Estimates, from a fitted model

# ML-estimated electronic permittivity; ML-estimated tensile modulus [GPa]; ML-estimated static dielectric constant ε_s; ML-estimated band-gap energy [electronvolts]; ML-estimated highest phonon frequency [meV]
CdTe$_{4}$Cr$_{2}$: 10.4, 56, 13, 0.68, 30.0
SnAs$_{2}$S$_{6}$: 7.0, 33, 16, 2.08, 51.1
TlInS1.7Se0.3: 7.4, 41, 36, 2.30, 37.1
PbZr$_{0.38}$Ti$_{0.62}$O$_{3}$: 5.8, 110, 310, 3.68, 94.4
Li$_{4}$Re$_{6}$Te$_{11}$: 13.9, 50, 20, 0.36, 37.7
MnGeP$_{2}$ (manganese germanium diphosphide) (I$\bar{4}$2d): 11.0, 90, 14, 1.37, 48.4
SAs$_{3}$: 9.9, 33, 17, 1.38, 43.6
Ba$_{7}$W$_{4}$O$_{19}$: 4.07, 100, 19, 3.92, 107
SrHf$_{4}$N$_{6}$: 7.5, 290, 31, 2.00, 93.3
AsBrO: 4.52, 26, 12, 3.47, 86.9
Sr2Ca2Fe12O22: 5.1, 160, 18, 1.90, 92.6
Ag$_{2}$SnHgS$_{4}$: 7.1, 40, 12, 1.38, 43.5
Zn$_{2}$Ru$_{3}$O$_{8}$: 7.7, 150, 14, 0.72, 84.4
ScMg$_{3}$As$_{3}$: 9.3, 90, 20, 1.00, 37.9
Ba$_{1.7}$Ca$_{0.3}$ZnGe$_{2}$O$_{7}$: 3.01, 90, 9, 4.91, 106
Mg$_{2}$ZnAs$_{2}$O$_{6}$: 3.25, 100, 7.9, 4.57, 102
Pb$_{3}$MgP$_{2}$O$_{9}$ (Pm$\bar{3}$m): 4.12, 100, 36, 3.96, 130
SnP$_{2}$Se$_{6}$: 8.6, 30, 18, 1.64, 54.7
Tb$_{3}$Eu$_{3}$Pt$_{2}$O$_{13}$: 5.1, 170, 15, 1.92, 82.7
Br$_{2}$O$_{5}$ (bromine pentoxide): 3.78, 28, 8, 3.85, 111
Na$_{4}$Mg$_{3}$F$_{10}$: 1.76, 90, 6.7, 10.74, 67.1
KFeBi$_{2}$Se$_{5}$: 11.1, 35, 29, 0.55, 27.3
Na$_{12}$Al$_{5}$As$_{4}$Ag$_{3}$P$_{6}$: 7.0, 53, 13, 1.49, 51.6
NaTlF$_{2}$: 2.90, 38, 18, 4.58, 31.7
LiCd$_{9}$Cs$_{2}$P$_{7}$: 9.6, 59, 17, 1.09, 37.7
Sn$_{0.0324}$Ge$_{0.7776}$Se$_{2}$ (P$\bar{3}$m1): 8.0, 29, 13, 1.89, 38.9
CeSi$_{3}$PO$_{10}$: 2.57, 130, 6.9, 4.42, 155
AlIn$_{2}$Sb$_{3}$: 12.7, 62, 15, 0.80, 38.5
cubic rubidium copper trifluoride: 2.73, 76, 7.4, 3.30, 55.9
Li$_{21}$H$_{6}$C$_{9}$S$_{6}$N$_{8}$: 3.29, 44, 7.2, 4.20, 300
Cu2ZnGeS0.95Se3.05: 8.3, 76, 12, 1.60, 42.6
LiNiF3: 2.18, 110, 6.8, 5.41, 69.3